Estimates, from a fitted model

Columns: ML-estimated formation enthalpy [eV/atom]; ML-estimated bulk modulus [gigapascals]
CrPb5Se8 | -0.45 38.8
ScBiSeCl$_4$ | -1.58 24.5
TlIO$_2$F$_2$ | -1.11 23.3
Cs$_5$Ni$_3$TeI$_6$Cl$_9$ | -1.25 14.1
HoFeSn [P-62m] | -0.48 88
GdGaWO$_6$ | -2.72 155
NbAl$_{1.34}$Cu$_{0.66}$ [P6$_3$/mmc] | -0.43 157
WI$_4$ | -0.18 15.6
Fe$_{1.99}$Zn$_{0.01}$O$_3$ | -1.71 214
Hf$_4$Hg | -0.16 112
TiFe$_2$Ge | -0.46 197
Gd$_3$Ru | -0.28 51
ScGa$_4$ | -0.43 77
Ag$_3$As | 0.03 86
HoMg9As7 | -0.85 55
Na3Al2H9 | -0.20 20.7
InH$_3$Br$_6$ | -0.69 9.6
YPt$_5$ [P6/mmm] | -0.58 200
Sr$_4$Te$_5$ | -1.73 34.5
Tm$_2$Pt | -1.03 91
Au$_7$C$_3$ | 0.62 126
NaP2.85Si0.15 | -0.34 25.2
Bi$_2$O [Pn$\bar{3}$m] | -0.53 72
Gd$_4$Li$_3$ [I$\bar{4}$3d] | -0.02 27.5
BeIr2 | -0.27 304
NdIO | -2.98 39.0
CsCrO3 | -2.05 23.3
BaSeS$_3$ | -1.10 26.2
TeF$_6$ | -2.07 8.8
Sr$_2$YS$_2$NO$_{12}$ | -2.32 66
AlRhO$_3$ | -2.16 241
RbHo3O5 | -3.53 110